Predictions of a model fitted to DFT for materials that may not exist:

ML-r²SCAN+rVV10 run on amorphous Bi2O3-WO3-Al2O3-Nb2O5 (molar ratio 38.2:37.4:14.6:9.8) (remark: a learned potential made the glass) finished: Young's modulus = 50.6 GPa
ML-r²SCAN+rVV10 run on amorphous C68N16Si16 (ρ = 3.055 g/cm³) (remark: a learned potential made the glass) finished: Young's modulus = 411 GPa
ML-r2SCAN run on Fe48Co41B11 glass (remark: a learned potential made the glass; the modulus is about 15% above a fully relaxed glass's) finished: Young's modulus = 162 GPa
ML-r²SCAN+rVV10 run on amorphous Hf73Mo27 oxide (remark: a learned potential made the glass) finished: Young's modulus = 111 GPa
ML-r2SCAN run on Fe77Cr15B8 glass (remark: a learned potential made the glass; the modulus is about 15% above a fully relaxed glass's) finished: Young's modulus = 143 GPa
ML-r²SCAN+rVV10 run on amorphous H36Si35Mo19O10 (ρ = 2.040 g/cm³) (remark: a learned potential made the glass) finished: Young's modulus = 81 GPa
ML-r²SCAN+rVV10 run on amorphous Se88P8Te4 (remark: a learned potential made the glass) finished: Young's modulus = 12.5 GPa
ML-r²SCAN+rVV10 run on amorphous In2O3-ZnO-Bi2O3 (molar ratio 50:36.1:13.9) (remark: a learned potential made the glass) finished: Young's modulus = 87 GPa